Estimated by a model fitted to DFT

estimated DFT-HSE06 predicts that Mo_i diffusion in anatase TiO2 (q = +6) has a migration barrier of 2.29 eV.

surrogate DFT-HSE06 predicts that W_i diffusion in zinc blende ZnTe (q = +2) has a migration barrier of 1.28 eV.

ML-estimated DFT-HSE06 predicts that Ge_i diffusion in zinc blende BAs (q = +1) has a migration barrier of 1.79 eV.

ML-predicted DFT-HSE06 gives B migration by the vacancy mechanism in HfO2 (Pca21) (polar orthorhombic, on Hf's site, paired with a vacancy of Hf, charge -5) a migration barrier of 2.18 eV.

ML-DFT-r2SCAN gives vanadium migration by the interstitial mechanism in Ge (Fd-3m) (diamond-cubic, charge +3) a migration barrier of 0.98 eV.

estimated DFT-HSE06 gives Br_i diffusion in zinc blende CdTe (q = -1) a migration barrier of 0.84 eV.

ML-predicted DFT-HSE06 predicts that Hf migration by the interstitial mechanism in SnO (P4/nmm) (tetragonal, charge 0) has a migration barrier of 1.28 eV.

ML-estimated DFT-r2SCAN predicts that Va_Be-mediated Ta_Be diffusion in wurtzite BeO (q = +1) has a migration barrier of 2.74 eV.